Machine-learning estimates, not calculations

ML-predicted r2SCAN+rVV10 run on Ta2C (01-11) [P-3m1]/YCu5 (10-10) [P6/mmm] finished: work of interfacial separation = 2.9 J/m2
ML-predicted r2SCAN+rVV10 run on P-3m1 TiTe2(0001) on P4/mbm Hf3Ge2(110) finished: work of interfacial separation = 1.6 J/m2
ML-predicted r2SCAN+rVV10 run on Rh (111) bonded to Nb2C (0001) (anti-CdI2 type) (remark: this method has passed no lab check, and failed one on pairs that react) finished: work of separation (WoS) = 6.01 J/m2
ML-predicted r2SCAN+rVV10 run on R-3m Bi3Se4(0001) on P3121 AlPO4(0001) (remark: this method failed a lab check: work of separation) finished: work of interfacial separation = 0.38 J/m2
ML-predicted r2SCAN+rVV10 run on P4/mmm CoPt(101) on P4/mmm FePt(001) finished: work of interfacial separation = 4.78 J/m2
ML-predicted r2SCAN+rVV10 run on FeNi3 (111) [Pm-3m]/BN (111)A [F-43m] (remark: this method failed a lab check: work of separation) finished: work of interfacial separation = 3.84 J/m2
ML-predicted r2SCAN+rVV10 run on MoP2 (111) [Cmc21]/SrAgP (10-12) [P63/mmc] (remark: this method failed a lab check: work of separation) finished: work of interfacial separation = 1.54 J/m2
ML-predicted r2SCAN+rVV10 run on BaH2 (001) [Pnma]/Mg3Sb2 (0001) [P-3m1] finished: work of interfacial separation = 1.04 J/m2
ML-predicted r2SCAN+rVV10 run on LaPd3 (100) [Pm-3m]/AgGaSe2 (110) [I-42d] (remark: this method failed a lab check: work of separation) finished: work of interfacial separation = 1.71 J/m2
ML-predicted r2SCAN+rVV10 run on Fm-3m LaH2(111) on Cmcm BaZnOS(110) (remark: this method failed a lab check: work of separation) finished: work of interfacial separation = 1.59 J/m2
ML-predicted r2SCAN+rVV10 run on Ti5Te4 (110) [I4/m]/Bi2O2S (021) [Pnnm] (remark: this method failed a lab check: work of separation) finished: work of interfacial separation = 0.79 J/m2
ML-predicted r2SCAN+rVV10 run on HfSi2 (010) [Cmcm]/SnF4 (001) [I4/mmm] (remark: this method failed a lab check: work of separation) finished: work of interfacial separation = 2.35 J/m2
ML-predicted r2SCAN+rVV10 run on Pnma LaGaO3(001) on F-43m CdSe(110) finished: work of interfacial separation = 0.7 J/m2
ML-predicted r2SCAN+rVV10 run on NiSi2 (111) [Fm-3m]/KAs (010) [P212121] (remark: this method failed a lab check: work of separation) finished: work of interfacial separation = 0.47 J/m2
ML-predicted r2SCAN+rVV10 run on Fd-3m YPt2(100) on Pm-3m ErMg(110) finished: work of interfacial separation = 3.22 J/m2
ML-predicted r2SCAN+rVV10 run on P63/mmc V2GaC(10-10) on Pm-3m HfRu(110) finished: work of interfacial separation = 2.58 J/m2
ML-predicted r2SCAN+rVV10 run on HoMg (100) [Pm-3m]/V3Sb (100) [Pm-3n] finished: work of interfacial separation = 2.83 J/m2
ML-predicted r2SCAN+rVV10 run on GeTe (11-20) [R3m]/KI (100) [Fm-3m] finished: work of interfacial separation = 0.24 J/m2
ML-predicted r2SCAN+rVV10 run on TaNi2 (001) [I4/mmm]/La2O2Se (01-11) [P-3m1] (remark: this method failed a lab check: work of separation) finished: work of interfacial separation = 1.64 J/m2
ML-predicted r2SCAN+rVV10 run on TaN (10-10) [P-6m2]/TaSe3 (001) [P21/m] finished: work of interfacial separation = 0.43 J/m2
ML-predicted r2SCAN+rVV10 run on LaNi2 (111) [Fd-3m]/Tl (0001) [P63/mmc] finished: work of interfacial separation = 1.66 J/m2
ML-predicted r2SCAN+rVV10 run on ScRh3 (100) [Pm-3m]/SrTl (100) [Pm-3m] finished: work of interfacial separation = 3.47 J/m2
ML-predicted r2SCAN+rVV10 run on P21/m Nb2Se3(10-1) on Pnma SrNbO3(100) finished: work of interfacial separation = 1.32 J/m2
ML-predicted r2SCAN+rVV10 run on TaRu (111) [P4/mmm]/Ta3B2 (111) [P4/mbm] finished: work of interfacial separation = 4.8 J/m2